Surrogate-model predictions

{"compound": "P3221 SiO2(10-10) on P-3m1 MgI2(0001)", "method": "estimated r2SCAN+rVV10", "work of separation [J/m2]": 0.2}
{"compound": "Nb(110) on GaN(11−20) (wurtzite structure)", "method": "estimated r2SCAN+rVV10", "remark": "this method failed its lab check", "work of separation [J/m2]": 3}
{"compound": "KCl(110) on a Ta₂O₅(100) substrate", "method": "estimated r2SCAN+rVV10", "work of separation [J/m2]": 0.5}
{"compound": "P213 CoSi(111) on P-3m1 Ti2O(0001)", "method": "estimated r2SCAN+rVV10", "work of separation [J/m2]": 5.5}
{"compound": "Pm-3m NdCd(100) on P21/c Co2Al9(001)", "method": "estimated r2SCAN+rVV10", "work of separation [J/m2]": 2.8}
{"compound": "RuAl(110)–PbWO₄(001) (scheelite structure) interface", "method": "estimated r2SCAN+rVV10", "remark": "this method failed a lab check: a work of adhesion's change between two substrates", "work of separation [J/m2]": 1.1}
{"compound": "Cu3Au(111) on In2O3(11−20) (corundum structure)", "method": "estimated r2SCAN+rVV10", "remark": "this method failed a lab check: a work of adhesion's change between two substrates", "work of separation [J/m2]": 1.3}
{"compound": "TmAu(110) on a LiZnN(110) substrate", "method": "estimated r2SCAN+rVV10", "remark": "this method failed a lab check: work of separation", "work of separation [J/m2]": 2.7}
{"compound": "P4/mmm FePt(001) on Pnma NaMgF3(101)", "method": "estimated r2SCAN+rVV10", "remark": "this method failed a lab check: work of separation", "work of separation [J/m2]": 0.9}
{"compound": "Ni₂In₃(011̄1) on a NbSe₂(0001) substrate", "method": "estimated r2SCAN+rVV10", "work of separation [J/m2]": 1.2}
{"compound": "Os(0001)–ZnWO₄(010) (wolframite structure) interface", "method": "estimated r2SCAN+rVV10", "remark": "this method failed a lab check: a work of adhesion's change between two substrates", "work of separation [J/m2]": 1.2}
{"compound": "PtSn(101̄0) on a LaOF(101) substrate", "method": "estimated r2SCAN+rVV10", "remark": "this method failed a lab check: work of separation", "work of separation [J/m2]": 0.7}